Estimates, from a fitted model

For each compound: ML-estimated modulus of compression [GPa]; ML-estimated highest phonon frequency [cm⁻¹]; ML-estimated characteristic Debye temperature [K]; ML-estimated atomic volume [Å³ per atom]; ML-estimated thermal conductivity [W/(m K)]
Ge2TeS0.9Se0.1: 37.5, 268, 207, 24.5, 0.76
Sm4GdVO10: 140, 753, 399, 14.09, 1.6
Zn2Mo3N: 226, 588, 380, 13.11, 9
CaZr4Ge8 (I4/mmm): 105, 278, 392, 18.89, 12
Ga2.91Ir0.09Co: 117, 312, 382, 15.26, 4.4
Tb2Ir3S9: 115, 401, 300, 18.53, 6.1
GdNi2.4Al0.6Nb0.35: 114, 319, 294, 15.87, 12
RuSrS3: 84, 381, 294, 19.50, 2.1